Calculated results with some random noise added

wurtzite AlN, Li_Al substitution beside Ca replacing an Al atom by approximate HSE06 (remark: the host may rearrange around Ca_Al–Li_Al(+1)) → E(+1/0) − E_VBM 0.59 eV
C [Fd-3m], interstitial C atom immediately neighbouring the Al-on-C substitution by approximate HSE06 → energy of the -1/-2 transition above the valence band top 4.28 eV